{"formula": "R-3m MgAl2Se4(0001) on Pna21 HgI2(110)", "xc": "ML-r²SCAN+rVV10 with HSE06 band edges", "VBO (MgAl2Se4 − HgI2) [eV]": 0.89}
{"formula": "Ga0.875In0.125As/Cd0.0625Mg0.9375S0.8125Se0.1875 heterostructure, pseudomorphic on GaAs(001)", "xc": "ML-HSE06+SOC", "remark": "this method failed a lab check", "CBO (Cd0.0625Mg0.9375S0.8125Se0.1875 − In0.125Ga0.875As) [eV]": 0.56}
{"formula": "Mo3Al2C (100) on top of MgGeAs2 (001)", "xc": "ML-r²SCAN+rVV10", "remark": "this method failed a lab check", "ideal work of separation (W_sep) [J m⁻²]": 2.71}
{"formula": "Cd3Ir–a-Al2O3 interface", "xc": "ML-r²SCAN", "remark": "a learned potential made the glass", "rigid work of separation [J m⁻²]": 0.68}
{"formula": "Ge15S26Te59 glass", "xc": "ML-r²SCAN+rVV10", "remark": "a learned potential made the glass", "mass density (ρ) [g/cm³]": 4.76}
{"formula": "K2Ti6Tl4Pt3O18", "sg": "Fmmm", "xc": "ML-r²SCAN", "electron effective mass m* [m0]": 0.90}
{"formula": "Pr2FeRe3", "sg": "R-3m", "case": "neutral Fe vacancy, Fe-rich", "xc": "ML-r²SCAN", "ΔEf [eV]": 1.53}
{"formula": "Ra4In6O13", "sg": "Iba2", "case": "(130) surface, from the bulk band edges", "xc": "ML-HSE06", "ionization potential (IP) [eV]": 5.01}
{"formula": "AlMg2VO6", "sg": "Pnma", "xc": "ML-r²SCAN", "ion-clamped dielectric constant": 3.94}
{"formula": "Al0.51Zr0.21Y0.18Sr0.1O1.555 glass", "xc": "ML-r²SCAN+rVV10", "remark": "a learned potential made the glass", "mass density (ρ) [g/cm³]": 4.21}
{"formula": "Ba3Ge2O6(OH)2·2H2O", "sg": "Cc", "xc": "ML-r²SCAN", "remark": "without LO-TO splitting", "top zone-centre optical mode [cm^-1]": 3574}
{"formula": "Y3Fe2Ru4Pt2N3", "sg": "R-3m", "xc": "ML-r²SCAN", "shear modulus [GPa]": 90}
{"formula": "ZrTi2Nb3As12 (10-10) surface", "sg": "P3m1", "xc": "an ML model of the study of adsorption in HSE06+D4 (starting from r²SCAN+U's structures)", "H2O adsorption energy (HSE06+D4) [eV]": -0.91}
{"formula": "InP–a-Si0.6Nb0.4O2.2 interface", "xc": "ML-r²SCAN with hybrid band edges", "remark": "a learned potential made the glass; this method failed a lab check", "electron injection barrier [eV]": 2.00}
{"formula": "Ca2AgScTe4", "sg": "P2/m", "case": "silver-on-tellurium antisite, defect formation energy minimized over growth conditions", "xc": "ML-r²SCAN with HSE06 band edges", "remark": "further charges may be stable", "E_form (EF at midgap) [eV]": 2.19}
{"formula": "KSbTe2", "sg": "C2/c", "xc": "ML-r²SCAN", "predicted band gap [eV]": 1.05}
{"formula": "SmAu2Ge2 (001) surface", "sg": "I4/mmm", "xc": "ML-r²SCAN", "surface energy per unit area [J m⁻²]": 0.91}
{"formula": "RaSi4H2O8", "sg": "Pnma", "xc": "ML-r²SCAN", "electronic dielectric permittivity εel (r2SCAN meta-GGA)": 2.56}
{"formula": "HfSc2Sn2Bi2Se10", "sg": "P-1", "xc": "ML-r²SCAN and r²SCAN+rVV10", "ion-clamped dielectric constant": 11.7}
{"formula": "Ta4W3Ru", "sg": "Pmmm", "case": "neutral ruthenium vacancy, in the ruthenium-rich limit", "xc": "ML-r²SCAN", "ΔEf [eV]": 3.51}
{"formula": "CuCoAuSe3", "sg": "P21/m", "xc": "ML-r²SCAN+rVV10", "shear modulus [GPa]": 21.2}
{"formula": "NbGa3/Si (111) interface, with segregated As", "xc": "ML-r²SCAN with HSE06 band edges", "remark": "this method failed a lab check", "φBn [eV]": 0.40}
{"formula": "Al10As3P3O6", "sg": "I213", "case": "neutral O vacancy, O-rich", "xc": "ML-r²SCAN", "ΔEf [eV]": 5.92}
{"formula": "NaTl4Ta3O14", "sg": "R-3m", "xc": "ML-r²SCAN", "E_f [eV/atom]": -2.02}